Estimates for ideal, clean interfaces

Calculations on the I-42m Cu₂CdGeTe₄(001)/Fm-3m MgO(100) interface with ML-estimated r²SCAN+rVV10 yield an interfacial work of separation of 0.54 J/m^2.
With ML-estimated r²SCAN+rVV10, we obtain for the P6₃/mmc Hf(10-11)/Pnma SrNbO₃(010) interface an interfacial work of separation of 2.97 J/m^2.
With ML-estimated r²SCAN+rVV10, we obtain for Fd-3m Ti2C(100) on Pm-3m LaPd3(100) an interfacial work of separation of 4.09 J/m^2.
Calculations on I4/mmm La2BiO2(103) on P63/mmc Hf(10-11) with ML-estimated r²SCAN+rVV10 yield an interfacial work of separation of 2.28 J/m^2.
With ML-estimated r²SCAN+rVV10, we obtain for the F-43m ZrCoBi(100)/Imma Zn₂SnO₄(001) [spinel (100)] interface an interfacial work of separation of 2.03 J/m^2.
With ML-estimated r²SCAN+rVV10, we obtain for Im-3m W(110) on R-3c AlF3(10-11) (remark: this method failed a lab check: work of separation) an interfacial work of separation of 0.89 J/m^2.
Calculations on Pm-3m PdCu3(110) on Pm-3m RuAl(110) with ML-estimated r²SCAN+rVV10 yield an interfacial work of separation of 3.53 J/m^2.
With ML-estimated r²SCAN+rVV10, we obtain for a Pt(001)/Ti-terminated 211 MAX-structured Ti₂SnC(0001) stack (remark: this method has passed no lab check, and failed one on pairs that react) an interfacial work of separation of 6.58 J/m^2.
With ML-estimated r²SCAN+rVV10, we obtain for the Fddd TiGe₂(010)/P6₃/mmc LaSeF(10-14) interface (remark: this method failed a lab check: work of separation) an interfacial work of separation of 0.99 J/m^2.
With ML-estimated r²SCAN+rVV10, we obtain for the P6₃/mmc Ti(0001)/P4mm BaTiO₃(110) interface (remark: this method failed a lab check: work of separation) an interfacial work of separation of 2.8 J/m^2.
Calculations on P6/mmm VB2(10-11) on F-43m BAs(110) with ML-estimated r²SCAN+rVV10 (remark: this method failed a lab check: work of separation) yield an interfacial work of separation of 1.95 J/m^2.
Calculations on the P4/mmm Ba₂Nb₅O₉(001)/I4/mmm In(001) interface with ML-estimated r²SCAN+rVV10 yield an interfacial work of separation of 0.91 J/m^2.
With ML-estimated r²SCAN+rVV10, we obtain for the Pm-3m NbRh₃(110)/Pm-3m SrTiO₃(110) interface (remark: this method failed a lab check: work of separation) an interfacial work of separation of 2.24 J/m^2.
With ML-estimated r²SCAN+rVV10, we obtain for the P2₁/c Ag₂SiS₃(10-1)/R-3 MgPSe₃(0001) interface an interfacial work of separation of 0.24 J/m^2.
Calculations on a V(110)/C49-structured ZrSi₂(001) stack with ML-estimated r²SCAN+rVV10 (remark: this method has passed no lab check, and failed one on pairs that react) yield an interfacial work of separation of 3.86 J/m^2.
Calculations on the I4₁md NbAs(103)/P2₁/m TiS₃(001) interface with ML-estimated r²SCAN+rVV10 (remark: this method failed a lab check: work of separation) yield an interfacial work of separation of 0.76 J/m^2.